Learned estimates of DFT results for materials that may not exist

According to ML-r2SCAN+rVV10, Ba8GeBiSe3S3 [Cm] has a bulk modulus of 37.4 GPa.
According to ML-LDA, Al3Si26AgAs6 [Cmc2_1, no. 36] has a bulk modulus of 84 GPa.
At the ML-r2SCAN+rVV10 level, Cs3Ti17C6N3O14 [Pm] shows a bulk modulus of 88 GPa.
According to ML-r2SCAN, SnSi4Po6 [F-43m, no. 216] has a bulk modulus of 23.6 GPa.
At the ML-r2SCAN level, ScCrAl [Pnma] shows a bulk modulus of 81 GPa.
According to ML-PBEsol, Ba4Y4Fe7Sn12Ir7 [C2/m, no. 12] has a bulk modulus of 85 GPa.
According to ML-r2SCAN, LaRh6Ge4 [P-6m2, no. 187] has a bulk modulus of 192 GPa.
According to ML-r2SCAN+rVV10, In7SbAs8 [P2_12_12, no. 18] has a bulk modulus of 56 GPa.
At the ML-r2SCAN level, digallium monoxide [Pbcm, no. 57] shows a bulk modulus of 59 GPa.
According to ML-r2SCAN+U+rVV10, LaYScAlO6 [P2_1, no. 4] has a bulk modulus of 192 GPa.
At the ML-r2SCAN level, Cr2MoO7 [Cm, no. 8] shows a bulk modulus of 128 GPa.
At the ML-r2SCAN level, ScRhGa2 [Cmcm] shows a bulk modulus of 121 GPa.